crystal; symmetry; case; functional; remark; result
In0.1875Al0.8125As0.8125Sb0.1875/In0.25Al0.75As on GaAs0.5Sb0.5(001); -; -; ML-HSE06 + SOC; -; predicted Eg(In0.1875Al0.8125As0.8125Sb0.1875) 1.69 eV
Sr3In4As2Pt3O15; P-1; at a temperature of 300 K; ML-DFT (r2SCAN); -; heat-capacity-weighted phonon–phonon linewidth in per cent of frequency 2.97
Zr2Ta3Si4Ag6Au2; P1; -; ML-DFT (r2SCAN); -; real part of the dielectric constant at a wavelength of 633 nm 4.6
La2PdS5; Pmc21; -; ML-r2SCAN + SOC; -; VB spin splitting 1.57 meV
RbScCdTe3; Cmcm; -; ML-r2SCAN+rVV10 shifted to the HSE06 gap; -; ideal solar cell efficiency η (thickness L = 0.5 μm, direct absorption) 21.5 %
C12H8SnN6O5; P-1; -; ML-r2SCAN+rVV10; -; stiffness matrix element C33 35 GPa
Hf4TaAu; P4/mmm; -; ML-DFT (r2SCAN); -; L* value 78.2
Gd15VMg8Pt8; F-43m; -; ML-DFT (r2SCAN); -; D_calc 8.94 g/cm^3
YAg(110)/TiSi(110) interface; -; -; ML-r2SCAN+rVV10; -; minimum interfacial distance 2.62 Å
RuAl(100) on a ZnTiO3(10-14) substrate; -; -; ML-r2SCAN+rVV10 with HSE06 band edges; this method failed a lab check; hole barrier height 3.42 eV
BeS; P42/mnm; (100) surface; ML-DFT (r2SCAN); -; predicted Eg,surf 3.77 eV
Cs11Nb3Se13; P4/nmm; -; ML-DFT (r2SCAN); -; cohesive energy per atom 3.55 eV atom⁻¹
Be2HgCdS4; I-42m; at a temperature of 300 K; ML-DFT (r2SCAN); -; κph ∥ c 2.60 W m⁻¹ K⁻¹
Sr2MgAuAs2; P-6m2; -; ML-r2SCAN+rVV10; -; average sound velocity 2.55 km s⁻¹
VNi5Bi2; I4/mmm; -; ML-DFT (r2SCAN); -; stiffness matrix element C12 51 GPa
CuGaAl4Se8; P-42m; -; ML-hybrid DFT (HSE06); -; refractive index (RI) 2.44